Estimates, from a fitted model

For each compound: ML-estimated coefficient of thermal conductivity [W/(m K)]; ML-estimated Debye temperature [K]; ML-estimated volume per atom [Å³ per atom]; ML-estimated temperature of fusion [K]; ML-estimated highest zone-center phonon frequency [cm⁻¹]
LuAsSe4 | 1.5 191 25.7 1090 280
RbNiI3 | 0.67 121 35.3 875 209
Rb3Sb7Se12 | 0.72 155 30.5 804 220
Ba4ErGa3O10 | 1.6 350 16.29 1927 751
Al2O5 | 11 839 9.61 1434 984
CsLi3Cu2GeSe5 | 0.78 228 22.7 1041 407
BaCu2SnTe4 | 0.9 184 30.9 1037 199
K4Pb6Br15Cl | 0.31 125 32.2 686 170